Estimates, from a fitted model

Columns: ML-estimated a lattice parameter [nm]; ML-estimated coefficient of thermal expansion [×10⁻⁶ K⁻¹]; ML-estimated Debye temperature [K]; ML-estimated melting point [K]; ML-estimated thermal conductivity [W/(m K)]
CoO6Pb2Ta [Pm-3m] is 0.4826 9.6 307 1600 1.86
GaNiO4Pr [Fd-3m] is 0.6094 10.6 460 2000 3.34
NaMnP2BO11 [P6122] is 0.819 16.8 403 820 3.17
F6RbSrTi [Fd-3m] is 0.860 16.6 313 1200 1.24
Bi2CaO6Sn [R-3] is 0.6254 10.4 313 1500 1.83
Co4CuMnO8 [Fd-3m] is 0.882 10.2 459 1600 4.89
Cu2Ge2Yb [I4/mmm] is 0.4094 15.7 275 1300 31.4
Zn0.6Co0.4S [P63mc] is 0.4202 8.9 313 1500 4.46